Machine-learning estimates, not calculations

surrogate r²SCAN+rVV10 run on δ-Ni2Si (100) covered by fcc Co (110) finished: work of separation = 4.52 J/m²
surrogate r²SCAN+rVV10 run on fcc Pt (110) covered by cubic LaSb (100) finished: work of separation = 3.07 J/m²
surrogate r²SCAN+rVV10 run on tetragonal MoSi2 (110) covered by hexagonal Ru (0001) finished: work of separation = 5.1 J/m²
surrogate r²SCAN+rVV10 run on rhombohedral NaYS2 (10-14) covered by tetragonal ZrSiS (001) (remark: this method failed a lab check: work of separation) finished: work of separation = 0.39 J/m²
surrogate r²SCAN+rVV10 run on orthorhombic BaAg2 (011) covered by tetragonal Nb5Ge3 (101) finished: work of separation = 1.74 J/m²
surrogate r²SCAN+rVV10 run on WC-type ZrTe (10-11) covered by orthorhombic CoB (001) finished: work of separation = 3.53 J/m²
surrogate r²SCAN+rVV10 run on orthorhombic PbCl2 (100) covered by tetragonal Hf2Si (001) (remark: this method failed a lab check: work of separation) finished: work of separation = 2.12 J/m²
surrogate r²SCAN+rVV10 run on cubic CdF2 (110) covered by orthorhombic Ca3SiO (001) finished: work of separation = 2.16 J/m²